Approximate values from a learned model for materials that may not exist (not first-principles results).

formula	theory	remark	n-type barrier height [eV]
monolayer BiOBr on a 1T-TaSe2 electrode	ML-r2SCAN+rVV10 with HSE06 band edges	this method failed a lab check	0.17